La4Rh3 on diamond(001) was studied in ML-r²SCAN with HSE06 band edges (remark: this method failed a lab check), where its Schottky barrier to the conduction band equals 4.30 eV. the VNi₃/In₂AsP(110) metal-semiconductor junction was studied in ML-r²SCAN with HSE06 band edges (remark: this method failed a lab check), where its Schottky barrier to the conduction band equals -0.10 eV. the ErBi/β-Ga₂O₃(100) metal-semiconductor junction was studied in ML-r²SCAN with HSE06 band edges (remark: this method failed a lab check; 4f levels left out), where its Schottky barrier to the conduction band equals 0.12 eV. Within ML-r²SCAN with HSE06 band edges, the V₂C/Si(100) metal-semiconductor junction, with Pd segregated at the interface (remark: this method failed a lab check) is found to have a Schottky barrier to the conduction band of 0.57 eV. Within ML-r²SCAN with HSE06 band edges, the W₅Si₃/AlGaN₂(0001) metal-semiconductor junction (remark: this method failed a lab check) is found to have a Schottky barrier to the conduction band of 1.66 eV. LaS on SiGe(001) was studied in ML-r²SCAN with HSE06 band edges (remark: this method failed a lab check), where its Schottky barrier to the conduction band equals 0.76 eV. the FeGe/ZnTe(110) metal-semiconductor junction was studied in ML-r²SCAN with HSE06 band edges (remark: this method failed a lab check), where its Schottky barrier to the conduction band equals 1.13 eV. Within ML-r²SCAN with HSE06 band edges, the RhSn₂/BeTe(001) metal-semiconductor junction (remark: this method failed a lab check) is found to have a Schottky barrier to the conduction band of 1.91 eV. the Au₂Bi/Ge(100) metal-semiconductor junction was studied in ML-r²SCAN with HSE06 band edges (remark: this method failed a lab check), where its Schottky barrier to the conduction band equals 0.63 eV. Within ML-r²SCAN with HSE06 band edges, Yb on AlN(000-1) (remark: this method failed a lab check) is found to have a Schottky barrier to the conduction band of 2.15 eV. Within ML-r²SCAN with HSE06 band edges, the Pt₂Ga₃/Si(100) metal-semiconductor junction (remark: this method failed a lab check) is found to have a Schottky barrier to the conduction band of 0.70 eV. V4As3 on diamond(001) was studied in ML-r²SCAN with HSE06 band edges (remark: this method failed a lab check), where its Schottky barrier to the conduction band equals 4.01 eV. the ZrNi₂Ga/N-terminated diamond(100) metal-semiconductor junction was studied in ML-r²SCAN with HSE06 band edges (remark: this method failed a lab check), where its Schottky barrier to the conduction band equals 3.51 eV. Within ML-r²SCAN with HSE06 band edges, Pd2Ge on Si(111) (remark: this method failed a lab check) is found to have a Schottky barrier to the conduction band of 0.60 eV. Within ML-r²SCAN with HSE06 band edges, the VP/SiGe(110) metal-semiconductor junction (remark: this method failed a lab check) is found to have a Schottky barrier to the conduction band of 0.70 eV. Within ML-r²SCAN with HSE06 band edges, the Ti₂Ga₃/β-Ga₂O₃(001) metal-semiconductor junction (remark: this method failed a lab check) is found to have a Schottky barrier to the conduction band of 0.06 eV.